Estimates from a network trained on simulations for real and hypothetical materials (not first-principles results):

compound; space group; case; functional; remark; result
Ta(110) on NaCl(001) (rock salt structure); -; -; ML-r²SCAN+rVV10 with HSE06 band edges; -; n-type SBH 2.13 eV
orthorhombic Dy2Co2Al; Immm, No. 71; -; ML-optB86b-vdW; -; E_f -0.37 eV per atom
rhombohedral ordered AgBr0.2Cl0.8; R-3m, No. 166; (0001) facet; ML-r²SCAN; -; ionization potential 6.38 eV
I4/mmm In(110) on P-4m2 Si3Ge(112) [diamond structure (110)]; -; -; ML-r²SCAN+rVV10; this method failed a lab check; interfacial work of separation 1.55 J/m2